# ML estimates for real and hypothetical materials

When Y3Si3Sn6Pd7 in P4/nmm is calculated with ML-r2SCAN, the ħω_p (max) is 4.54 eV.